The ML-estimated formation enthalpy of CrAlP (room temperature) is -0.55 eV/atom.